Estimates, from a fitted model

For each compound: ML-estimated band gap [eV]; ML-estimated Young modulus [GPa]; ML-estimated characteristic Debye temperature [K]; ML-estimated enthalpy of formation ΔH_f [eV/atom]; ML-estimated volume modulus [gigapascals]
Gd3WCl3S6 2.1, 66, 240, -1.86, 58
Ba0.15Ag2.85AsS3 2.1, 21.5, 140, -0.26, 29.3
Ni(BrO3)2 3.9, 52, 290, -0.25, 32.0
Mg4PrGe2Si2As9 1.2, 75, 300, -0.51, 61
CdGeSrTe4 1.1, 34.2, 160, -0.72, 26.7
Be0.19Zn0.81O 3.8, 145, 480, -2.05, 152
orthorhombic BaGeN2 (Pna21, No. 33) 3.3, 122, 360, -0.74, 104
NdN0.06P0.94O4 7.3, 142, 480, -3.33, 131
KHfAsO5 (Pna21) 4.9, 105, 380, -2.60, 72
RbBr0.8Cl0.2 7.1, 17.2, 140, -2.07, 14.7
Rb0.4Li0.6C 4.5, 27.4, 250, -0.07, 22.1
TmInS3 2.1, 65, 240, -1.52, 60
monoclinic ReO4 (C2/c, No. 15) 3.8, 24.5, 180, -1.36, 15.6
Nd3Zn0.04Mg0.46GeS7 2.6, 79, 300, -1.81, 65
Ga1.41Sb0.59Te0.15 0.59, 64, 220, -0.15, 53
WSe1.76S0.2Te0.02 1.6, 89, 240, -0.64, 54